Surrogate-model predictions

[estimated r²SCAN+rVV10] orthorhombic ScAlN₂ (010) [wurtzite (10-10)]/SiO₂ (101) (P4₁2₁2): work of separation W_sep = 2.94 J m-2
[estimated r²SCAN+rVV10] orthorhombic YGe (010)/orthorhombic NiGe (101): work of separation W_sep = 2.64 J m-2